Machine-learning estimates for possibly hypothetical materials (not calculations):

When Te16H16ClMnN2O3 [P21] is calculated with ML-r2SCAN+rVV10, the electron DOS mass mde is 2.8 m_0.

When CaYPt4 [F-43m] is calculated with ML-r²SCAN, the speed of sound (longitudinal) is 4.33 km/s.

When Mg3O2I2 [Pnma] is calculated with ML-r2SCAN shifted to the HSE06 gap + spin-orbit coupling, the optical anisotropy Δn (589 nm) is 0.055.

We ran ML-r2SCAN+rVV10 on PdSrSe [Pnma] (300 K) and found that its mode-heat-capacity-weighted average anharmonic linewidth as a percentage of frequency is 4.27.